Surrogate-model predictions

formula  space group  case  functional  result
monoclinic HfO2  P21/c  Fe on Hf's site next to interstitial Ni  ML-estimated hybrid DFT (HSE06)  binding energy for neutral defects (positive = bound) 3.25 eV
wurtzite aluminum nitride  -  O–Te complex (ON–TeN)  estimated hybrid DFT (HSE06)  binding energy for Fermi level in the middle of the gap (positive = bound) -0.27 eV
diamond cubic silicon  Fd-3m, No. 227  Sb–Co complex (Sb_{Si}–Co_{i})  ML-predicted hybrid DFT (HSE06)  binding energy for (Sb_{Si}–Co_{i})[2+] from Sb_{Si}[+] + Co_{i}[+] (positive = bound) -0.46 eV
wurtzite gallium nitride  P6_3mc, No. 186  O–Be complex (O_{N}–Be_{i})  ML-predicted hybrid DFT (HSE06)  binding energy for (O_{N}–Be_{i})[+] from O_{N}[+] + Be_{i}[2+] + 2 e⁻ (positive = bound) 0.04 eV
corundum (alumina)  -  Be–Sn complex (BeAl–SnAl)  ML-hybrid DFT (HSE06)  binding energy for (Be_{Al}–Sn_{Al})[0] from Be_{Al}[-] + Sn_{Al}[+] (positive = bound) 0.77 eV
4H-silicon carbide  -  Ga–S complex (GaSi–SSi)  estimated hybrid DFT (HSE06)  binding energy for (Ga_{Si}–S_{Si})[+] from Ga_{Si}[-] + S_{Si}[2+] (positive = bound) 1.04 eV
beta-gallium oxide  -  Mn–Mo complex (MnGa–MoGa)  ML-predicted hybrid DFT (HSE06)  binding energy for (Mn_{Ga}–Mo_{Ga})[2+] from Mn_{Ga}[0] + Mo_{Ga}[2+] (positive = bound) 0.16 eV